Estimated by a model fitted to DFT

formula, method, remark, work of separation [J/m²]
P63/m Nb3Se4(10-10)/P4/mmm K2PdCl4(001) interface, ML-predicted r²SCAN+rVV10, this method failed a lab check: work of separation, 1.1
Pm-3m SrHg(111)/Pm-3m ScAl3(111) interface, ML-predicted r²SCAN+rVV10, -, 1.7
P213 PdGa(110)/I-42d ZnSnAs2(110) interface, ML-predicted r²SCAN+rVV10, this method failed a lab check: work of separation, 1.7
P3121 IrGe4(10-10) on Fm-3m YSe(100), ML-predicted r²SCAN+rVV10, -, 1.5
interface between La(111) and B-terminated HfB2(0001), ML-predicted r²SCAN+rVV10, "this method has passed no lab check, and failed one on pairs that react", 4.7
Cmcm HfSi2(010)/I41/amd BaCu2O2(001) interface, ML-predicted r²SCAN+rVV10, this method failed a lab check: work of separation, 2.3
Fm-3m Al(100)/Cmcm CsCuO(110) interface, ML-predicted r²SCAN+rVV10, this method failed a lab check: work of separation, 0.4
Im-3m Li(111) on P2/c LuTaO4(010), ML-predicted r²SCAN+rVV10, this method failed a lab check: work of separation, 1
Fm-3m Rh(111)/P4/mcc NbTe4(111) interface, ML-predicted r²SCAN+rVV10, -, 2.4
Fm-3m Co2MnSn(100)/Pm-3m VTc(110) interface, ML-predicted r²SCAN+rVV10, -, 4.8
R-3m KLaS2(0001)/Pca21 ZrO2(100) interface, ML-predicted r²SCAN+rVV10, -, 0.3
Fm-3m Cu(100)/R-3m Sb(0001) interface, ML-predicted r²SCAN+rVV10, -, 1.4
P-6m2 NbN(10-11) on P-4m2 AlInP2(112) [zincblende (110)], ML-predicted r²SCAN+rVV10, this method failed a lab check: work of separation, 2.5
P-421c Pd4S(001) on Im-3m K(100), ML-predicted r²SCAN+rVV10, -, 1.8
P63/mmc Mo2GaC(0001)/Pnma PdSi(101) interface, ML-predicted r²SCAN+rVV10, -, 4.1
P21/m TaSe3(10-2)/P21/m HfS3(001) interface, ML-predicted r²SCAN+rVV10, this method failed a lab check: work of separation, 0.2
I4/mmm WSi2(001)/Pnma CoB(110) interface, ML-predicted r²SCAN+rVV10, -, 4
Fm-3m ZrB12(100) on Fm-3m BaS(100), ML-predicted r²SCAN+rVV10, this method failed a lab check: work of separation, 1.3
interface between Sr(111) and C49-structured TiSi2(111), ML-predicted r²SCAN+rVV10, "this method has passed no lab check, and failed one on pairs that react", 1.7
Cmcm ScSi(010)/P63/mcm Ti5Si3(10-11) interface, ML-predicted r²SCAN+rVV10, -, 2.8
Pbam Y4C5(110)/I4/mmm SrGa4(101) interface, ML-predicted r²SCAN+rVV10, -, 1.6
P63/mmc C(0001)/P63/mmc NiSb(0001) interface, ML-predicted r²SCAN+rVV10, -, 1.2
I4/mmm In(101) on I41md TaP(001), ML-predicted r²SCAN+rVV10, -, 3.1
P4/mmm TiAl(001)/Fm-3m NaF(100) interface, ML-predicted r²SCAN+rVV10, this method failed a lab check: work of separation, 0.4